Machine-learning estimates, not calculations

According to ML-predicted HSE06, Ge on Ga's site next to interstitial F in β-Ga2O3 (remark: shallow levels aren't counted) has a thermodynamic +1/0 level above the valence band of 0.82 eV.

According to surrogate HSE06, the V_Si-Be_i complex in alpha-quartz SiO2 [P3221] has a binding energy (Fermi level at the conduction band's bottom) of 1.92 eV.

According to ML-estimated HSE06, a complex of Zr on the B sublattice and the N-on-B substitution at nearest-neighbour separation in h-BN [P63/mmc] has a binding energy (positive if they attract) (Fermi level at mid-gap) of 1.23 eV.

At the estimated HSE06 level, a single Ga atom replacing Se next to Ti occupying one W site in 2H-WSe2 [P63/mmc] shows a binding energy for E_F pinned at the valence band's top of 0.63 eV.

At the estimated HSE06 level, the Li_Ga-Mg_Zn pair in crystalline InGaZnO4, with Ga and Zn ordered in rows shows a binding energy at E_F = mid-gap of 0.03 eV.

According to ML-predicted HSE06, the B_Ga-Hf_Ga pair in wurtzite GaN has a binding energy (Fermi level at the conduction band's bottom) of 0.16 eV.

At the ML-predicted HSE06 level, Ti on the Hf sublattice and a single Fe interstitial side by side in monoclinic HfO2 [P21/c] shows a complex binding energy, Ti_Hf(-2) + Fe_i(0) → Ti_Hf–Fe_i(-2) of 0.51 eV.

According to surrogate HSE06, a nearest-neighbor pair of a Sb vacancy and a N atom occupying a Sb site in zinc-blende GaSb has a Fermi-level-dependent binding energy at mid-gap of 0.37 eV.